Estimates, from a fitted model

# ML-estimated elastic modulus [gigapascals]; ML-estimated thermal conductivity [W/m·K]; ML-estimated average volume per atom [Å³]
Sr0.95Ba0.05O | 140 4.79 17.33
Au$_{2}$W$_{3}$O$_{12}$ | 79 3.50 13.77
Fe2IrS4 | 120 4.47 16.45
Mn$_{2}$Sn$_{3}$ | 90 7.9 19.74
Hf$_{6}$AlGeC$_{4}$ | 300 20.7 14.72
Pt$_{2}$I$_{3}$ | 32 2.86 30.0
Ta$_{0.98}$Nb$_{0.02}$V$_{2}$ | 130 13.4 15.26
Ta$_{0.48}$V$_{0.52}$Ge [Fm$\bar{3}$m] | 230 6.3 15.59
Nb$_{1.33}$Fe$_{1.67}$ | 240 6.6 14.00
Cu2Ta | 210 45.8 13.64
Y$_{5}$Si$_{1.8}$Ge$_{1.2}$ | 130 1.85 24.4
Ti0.9Nb0.1C0.97 | 470 35.5 10.60
Zr$_{0.9}$Y$_{0.1}$O$_{1.971}$ | 210 2.87 11.63
Ni$_{0.77}$Au$_{0.23}$ | 180 77 12.30
LaGa$_{3}$ | 100 22.4 21.6
GdAl$_{2.8}$Ge$_{0.2}$ | 130 17.1 19.61
Zr$_{4}$CrN$_{2}$ | 230 8.8 15.41
Ba$_{2}$H$_{5}$I$_{3}$O$_{12}$ | 39 1.01 14.35
Tl$_{6}$Cu(MoS$_{5}$)$_{2}$ | 25 0.54 26.2
Sb$_{9.02}$Sn$_{2.98}$Ni$_{4}$ | 100 19.1 22.7
Y$_{0.03}$Er$_{0.97}$Si$_{1.67}$ | 150 13.4 18.59
Ru0.95Co0.05 | 460 71 13.53
Li$_{2}$CaV$_{4}$O$_{12}$ | 71 2.20 13.24
Hf$_{2.55}$Ni$_{2}$Sn$_{0.45}$ | 180 12.9 17.05
Pr$_{3}$Co$_{2}$B$_{2}$N$_{3}$ | 200 11.3 13.63
Ti$_{0.97}$Ga$_{0.03}$ | 120 17.2 17.44
Ni7Co | 230 145 10.92
TiPd$_{2}$ | 150 24.7 15.06
CoCuNi | 180 111 11.26
TiZrON | 300 15.9 11.23
Ti$_{0.85}$Al$_{0.15}$N | 450 33.3 9.48
Cr2AlN | 250 11.6 11.20